# Values estimated by a neural network for possibly hypothetical materials

| Compound | Space group | Functional | Remark | Predicted bandgap energy [eV] |
|---|---|---|---|---|
| tetragonal SrCeV2O8 (strontium cerium vanadium oxide) | I-4m2 | ML-DD-r2SCANH with spin-orbit coupling | - | 4.04 |
| trigonal AgBiO3 (silver bismuth oxide) | P-3c1 | ML-HSE06 | - | 0.04 |
| rhombohedral HfTi2Nb2Si2 (hafnium titanium niobium silicide) | R-3m | ML-HSE06 | - | 0.00 |
| Cs2HgZnP2 | C2/m | ML-HSE06 | - | 1.54 |
| monoclinic TeI2F6 | C2/c | ML-HSE06 | - | 2.62 |
| ZnAlAsS | Cc | ML-HSE06 | - | 2.59 |
| monoclinic Ag2MgTc2O6 (silver magnesium technetium oxide) | P2_1 | ML-HSE06 | - | 2.47 |
| monoclinic Ce4B2N5 | C2/m | ML-HSE06 | - | 0.00 |
| BaRh2Ga2 | P63/mmc | ML-HSE06 | - | 0.00 |
| monoclinic BMn2SbO6 | P2/m | ML-HSE06 | - | 2.92 |
| tetragonal Ba2Co2O5 (barium cobalt oxide) | I4_1/amd | ML-HSE06 | - | 2.66 |
| hexagonal intermetallic SrZn5GaNi | P6_3/m | ML-HSE06 | - | 0.00 |
| trigonal MoSi35C36 | P3m1 | ML-HSE06 | - | 1.92 |
| Sn3I4Br2 | Fdd2 | ML-HSE06 | - | 2.52 |
| hexagonal NaCaP (sodium calcium phosphide) | P6_3/mmc | ML-HSEsol | - | 1.92 |
| rhombohedral Ba3S8 (barium sulfide) | R-3 | ML-HSE06 | - | 2.60 |
| monoclinic TiBe2Ge16N24 | C2/m | ML-HSE06 | - | 3.31 |
| cubic Ti6Tl2NH | Fm-3m | ML-HSE06 | - | 0.04 |
| orthorhombic CdMn3Se4 (cadmium manganese selenide) | Pmn2_1 | ML-HSE06 | - | 2.70 |
| monoclinic Zn2ScTi2TaO10 | P2_1/c | ML-HSE06 | - | 4.49 |
| C4H6ON2S2 | P1 | ML-HSE06 | - | 4.13 |
| orthorhombic ZrV2O5 (zirconium vanadium oxide) | Pnma | ML-HSE06 | - | 2.50 |
| Sr2GaAsTe5 | Cmc21 | ML-GW (G₀W₀@HSE06) | - | 1.40 |
| CsBi(C2O4)2·5H2O | Fdd2 | ML-HSE06 | - | 4.88 |
| Pa2UTe5 | Pnma | ML-HSE06 | - | 0.05 |
| cubic Cs2YCuBr6 (cesium yttrium copper bromide) | Fm-3m | ML-HSE06 | - | 4.06 |
| hexagonal intermetallic NdPt3Ga2 | P6/mmm | ML-HSE06 | 4f levels left out | 0.00 |
| monoclinic Ba2SrFeN3 (barium strontium iron nitride) | P2_1/m | ML-GW (G₀W₀@r2SCAN) | - | 0.87 |
| monoclinic SrAgCuSe2 (strontium silver copper selenide) | C2/m | ML-HSE06 | - | 1.23 |
| orthorhombic Cu2Mn3Te4 (copper manganese telluride) | Pna2_1 | ML-DD-r2SCANH with spin-orbit coupling | - | 1.63 |
| AgSrCr4S8 | F-43m | ML-HSE06 | - | 0.00 |
| Ca2ZnAs2 | P63/mmc | ML-HSE06 | - | 1.11 |